Estimates, from a fitted model

Columns: ML-estimated Debye temperature θ_D [K]; ML-estimated shear modulus G [GPa]; ML-estimated formation enthalpy [eV/atom]; ML-estimated linear thermal expansion coefficient [×10⁻⁶ K⁻¹]; ML-estimated average atomic volume [Å³ per atom]
Fe3NSn: 365 74 -0.10 12.4 11.84
ZrB3Pd3: 382 76 -0.58 9.7 11.78
Dy4Se4Te3 (space group C2/m, No. 12): 195 23.7 -1.8 11.0 28.7
CaV4Co3O12: 610 98 -2.3 10.5 9.74
BiCu3O12Ru4: 453 77 -1.1 8.3 10.41
AgPb2: 122 12.2 0.05 24.7 25.4
FeHoSb3: 248 42.9 -0.51 13.6 22.8
Mo3P7: 633 126 -0.52 7.0 14.66
Al2NSn3 (space group P4132, No. 213): 266 32.3 -0.21 12.6 20.9
Ga6MgSn6: 228 22.9 -0.07 16.6 24.0
ordered Ba1.5Ca0.5MgSb2: 208 20.5 -1.1 15.5 34.9
Pd5GaP: 328 64 -0.56 12.7 14.53
AuGe (space group P63/mmc, No. 194): 180 26.0 -0.01 14.8 18.75
Ge2Rh2Yb: 273 53 -0.9 11.5 17.16
LiMnN (space group P4/nmm, No. 129): 566 64 -0.59 15.3 10.43
Cr3LuSb7: 258 43.3 -0.29 13.0 22.3